* trigonal Mg6IrAg2 (space group P-3m1, No. 164): ML-r2SCAN meta-GGA plasma frequency 6.04 eV
* tetragonal K2PdCl2F4 (space group I4/mmm, No. 139): ML-r2SCAN meta-GGA mean electron effective mass 0.85 electron masses
* trigonal Nb3Mn8Si (space group P3m1, No. 156), (11-20) surface: ML-r2SCAN+rVV10 surface energy 2.41 J/m²
* tetragonal Ge3SiO8 (space group I-42m, No. 121), O self-interstitial, optimal growth conditions for forming the defect: ML-r2SCAN with HSE06 band edges (remark: further charges may be stable) formation energy with Fermi level in mid gap 3.45 eV
* orthorhombic BaPtSn4 (space group Cmcm, No. 63): ML-r2SCAN meta-GGA plasma frequency 4.30 eV
* rhombohedral Au2Ti2Ta2N3 (space group R-3m, No. 166): ML-r2SCAN meta-GGA shear modulus 86 GPa
* trigonal SnP4S4 (space group P-3m1, No. 164): ML-HSE06 hybrid DFT estimated band gap 0.89 eV
* orthorhombic BaRhIn4 (space group Pmma, No. 51), migration of the Ba vacancy, path: the easiest: ML-r2SCAN on a learned potential's paths migration barrier 1.70 eV
* monoclinic ScWN3 (space group P21/m, No. 11), C incorporated on the N sublattice: ML-HSE06 hybrid DFT (remark: further charges may be stable) transition level above valence band (+1/0) 0.74 eV
* BaH2 (space group P41212): ML-r2SCAN meta-GGA mean lattice thermal conductivity with one isotope of each element at 300 K by the Boltzmann equation in r2SCAN 5.2 W/(m K)
* Nb4Rh (space group C2/m), (11-1) surface: ML-r2SCAN meta-GGA work function 3.78 eV
* cubic La3Al16Co10Cu3 (space group Pm-3m, No. 221): ML-r2SCAN meta-GGA formation energy -0.42 eV per atom